- monoclinic Y2Co2Al3 (C2/m, No. 12): ML-r2SCAN reflectance (λ = 450 nm) 48.9 %
- orthorhombic Zr10Ta2VIn5 (Cmmm, No. 65): ML-r2SCAN reflectance (λ = 450 nm) 52.3 %
- orthorhombic La2ScZrPt2 (Ibam, No. 72): ML-r2SCAN reflectance (λ = 450 nm) 44.0 %
- hexagonal ZrBi (P63/mmc, No. 194): ML-r2SCAN reflectance (λ = 450 nm) 45.3 %
- Hf2IrNi (P4mm): ML-r2SCAN reflectance (λ = 450 nm) 46.0 %
- tetragonal Y2Cu4AuSi3 (P-4m2, No. 115): ML-r2SCAN reflectance (λ = 450 nm) 42.8 %
- orthorhombic Ba5Sr10Mg2Bi (Fmm2, No. 42): ML-r2SCAN reflectance (λ = 450 nm) 44.4 %
- tetragonal BaY4Mg5Be4Co2 (P4/mmm, No. 123): ML-r2SCAN reflectance (λ = 450 nm) 55.6 %
- SnIrPd2Se4S4 (P4/mmm): ML-r2SCAN+rVV10 reflectance (λ = 450 nm) 40.7 %
- tetragonal Sc8Zn3Sb2Te3Se2 (I-4m2, No. 119): ML-r2SCAN+rVV10 reflectance (λ = 450 nm) 35.9 %
- V6InW6C4N3 (P63/mmc): ML-r2SCAN reflectance (λ = 450 nm) 52.0 %
- tetragonal Sc3Rh2Cu (P4/mmm, No. 123): ML-r2SCAN reflectance (λ = 450 nm) 30.6 %